Estimates from a network trained on simulations for known or invented materials (not simulated directly)

According to ML-r2SCAN meta-GGA, Ba₂CoZn₃Ge₄ (#115) has an interband part of Im ε(ω) at a photon energy of 0.75 eV of 36.5.
According to ML-r2SCAN meta-GGA, Hf₄Ga₃Ge₄Au (#38) has an interband part of Im ε(ω) at a photon energy of 0.75 eV of 41.4.
According to ML-r2SCAN meta-GGA, HgPt₆B₄ (#164) has an interband part of Im ε(ω) at a photon energy of 0.75 eV of 27.8.
According to ML-r2SCAN meta-GGA, Pu₃Ir₂Te (#15) has an interband part of Im ε(ω) at a photon energy of 0.75 eV of 31.9.
At the ML-r2SCAN meta-GGA level, Ta6Nb5W (Immm) shows an interband part of Im ε(ω) at a photon energy of 0.75 eV of 12.5.
According to ML-r2SCAN meta-GGA, Ti₂CrPdAu₂ (#44) has an interband part of Im ε(ω) at a photon energy of 0.75 eV of 32.6.
At the ML-r2SCAN meta-GGA level, VMn2Ru (F-43m) shows an interband part of Im ε(ω) at a photon energy of 0.75 eV of 42.5.
According to ML-r2SCAN meta-GGA, ErCu₂SiB (#107) has an interband part of Im ε(ω) at a photon energy of 0.75 eV of 21.4.